Task: estimate the ML-r²SCAN result for K3LiP2O6F2 (space group P-3m1).
Answer: total IR intensity 5927 km/mol

Task: estimate the ML-r2SCAN+rVV10 shifted to the HSE06 gap result for NaUBr6 (space group Cc).
Answer: direct absorption coefficient at 589 nm 0 per μm

Task: estimate the ML-r2SCAN+U result for SrCo(PO4)2 (space group C2/m).
Answer: valence-band separation Ev1 − Ev2 within the VBM spin channel 0.11 eV

Task: estimate the ML-r²SCAN result for In3Pd (space group Pnma).
Answer: resistivity–mean free path product along the worst axis 18 ×10⁻¹⁶ Ω m²

Q: What does ML-r²SCAN give for Sr2Pt3AuSb4 (space group P-4m2)?
A: The lowest plasmon frequency is 13 eV.

Task: estimate the ML-r²SCAN result for Mg3PdNi (space group Cmcm).
Answer: resistivity–mean free path product along the worst axis 13 ×10⁻¹⁶ Ω m²

Q: What does ML-r²SCAN give for TiCr6Ni4P10 (space group Cm)?
A: The bandwidth of hyperbolic dispersion is 0.00 eV.

Task: estimate the ML-r²SCAN result for La14TiIr7Se37 (space group Pbam).
Answer: degree of transport spin polarisation -18 %

Task: estimate the ML-r²SCAN result for CsN5 (space group Pnma).
Answer: estimated change in band gap per unit volumetric strain 0.2 eV

Task: estimate the ML-r2SCAN shifted to the HSE06 gap result for Sc2InRhO6 (space group P-4m2).
Answer: estimated offset of the absorption onset above the band gap 0.24 eV

Q: What does ML-r²SCAN give for CaFe4P3 (space group P4/mmm)?
A: The plasmonic figure of merit −ε′/ε″ at 633 nm is 0.1.

Task: estimate the ML-HSE result for Ra3GaO4F (space group I4/mcm).
Answer: αel 18 Å³ per formula unit